Estimates from a network trained on simulations for possibly hypothetical materials (not simulated directly)

cobalt pyrovanadate (C2/m)
functional: ML-r²SCAN
Debye temperature from the mean lattice vibrational frequency: 718 K

SrPtF6 (R-3)
functional: ML-r²SCAN
Debye temperature from the mean lattice vibrational frequency: 527 K

strontium aluminate (Cmcm)
functional: ML-r²SCAN
Debye temperature from the mean lattice vibrational frequency: 786 K

Hf12Si7Ni16Ru16Pt7 (Fm-3m)
functional: ML-r²SCAN
Debye temperature from the mean lattice vibrational frequency: 356 K

TeAuSn (P6₃mc)
functional: ML-r²SCAN
Debye temperature from the mean lattice vibrational frequency: 163 K

Sc₄Rh₄S₃O₉ (R3c)
functional: ML-r²SCAN
Debye temperature from the mean lattice vibrational frequency: 670 K

Na3OBr (Pnma)
functional: ML-r2SCAN+rVV10
Debye temperature from the mean lattice vibrational frequency: 356 K

RuNi₄Al₅ (P4/mmm)
functional: ML-r²SCAN
Debye temperature from the mean lattice vibrational frequency: 470 K

SrRb₂S₂ (P3̄m1)
functional: ML-r²SCAN
Debye temperature from the mean lattice vibrational frequency: 233 K

Rb₂YF₅ (Pnma)
functional: ML-r²SCAN
Debye temperature from the mean lattice vibrational frequency: 382 K

NdFeCu₃O₆ (I4₁/a)
functional: ML-r²SCAN
Debye temperature from the mean lattice vibrational frequency: 614 K

Na₃H₅SO (P4̄)
functional: ML-r2SCAN+U
Debye temperature from the mean lattice vibrational frequency: 1452 K

Sr3NiON2 (P4/mmm)
functional: ML-r²SCAN
Debye temperature from the mean lattice vibrational frequency: 476 K

scandium(III) telluride (P3̄1c)
functional: ML-r2SCAN+rVV10
Debye temperature from the mean lattice vibrational frequency: 258 K

MgV3Zn2O9F3 (R3)
functional: ML-r²SCAN
Debye temperature from the mean lattice vibrational frequency: 726 K

RbSeF₄ (P2₁/c)
functional: ML-r2SCAN+U
Debye temperature from the mean lattice vibrational frequency: 443 K

calcium perchlorate (P2₁/c)
functional: ML-r²SCAN
Debye temperature from the mean lattice vibrational frequency: 954 K

SnSeTe (C2/m)
functional: ML-r2SCAN+rVV10
Debye temperature from the mean lattice vibrational frequency: 218 K

Ba₂NdThAgTe₆ (P2₁/m)
functional: ML-r2SCAN+rVV10
Debye temperature from the mean lattice vibrational frequency: 169 K

SrCuV₂O₇ (Pnma)
functional: ML-r²SCAN
Debye temperature from the mean lattice vibrational frequency: 735 K

TlTbTe2 (R-3m)
functional: ML-r2SCAN+rVV10
Debye temperature from the mean lattice vibrational frequency: 156 K

Ba4SiGeO7F2 (P21/c)
functional: ML-r²SCAN
Debye temperature from the mean lattice vibrational frequency: 593 K

In2CaAsTe3 (Cm)
functional: ML-r2SCAN+rVV10
Debye temperature from the mean lattice vibrational frequency: 217 K

KLiSi2O5 (P21)
functional: ML-r²SCAN
Debye temperature from the mean lattice vibrational frequency: 918 K